Surrogate-model predictions

Formula, Symmetry, Case, Functional, Result
zinc-blende GaAs, -, one N atom in an interstitial position and a single W atom replacing Ga side by side, ML-predicted HSE06, neutral complex dissociation energy 1.44 eV
monoclinic ZrO2, P21/c, complex of the Zr monovacancy and Zn occupying one Zr site at nearest-neighbour separation, surrogate HSE06, binding energy (positive if they attract) (Zn_Zr(-2) + v_Zr(-4) → Zn_Zr–v_Zr(-6)) -0.98 eV
h-BN, P63/mmc, Br on N's site next to Ge on B's site, ML-HSE06, binding energy (positive if they attract) (Fermi level at the valence band's top) -1.71 eV
Ge, -, "diffusing Ti interstitials, q = +4, diamond-cubic", ML-r2SCAN, activation energy for migration 1.16 eV